Machine-learning estimates, not calculations

diamond cubic Si (space group Fd-3m), Be on Si's site next to Bi on Si's site / surrogate HSE06 / association energy for neutral defects (energy cost of separating the pair): 2.33 eV
baddeleyite-type HfO2, Lu replacing Hf paired with a N interstitial (Lu_Hf–N_i) / estimated HSE06 / association energy for (Lu_Hf-N_i)^1- formed from Lu_Hf^1- + N_i^0 (energy cost of separating the pair): 0.23 eV
InP, K replacing In paired with La replacing In (K_In–La_In) / ML-predicted HSE06 / association energy for (K_In-La_In)^1- formed from K_In^1- + La_In^0 (energy cost of separating the pair): 0.04 eV
cubic BN, Ga replacing B paired with In replacing B (Ga_B–In_B) / ML-estimated HSE06 (remark: shallow levels aren't counted) / trap level Et − Ev (1+/0): 0.56 eV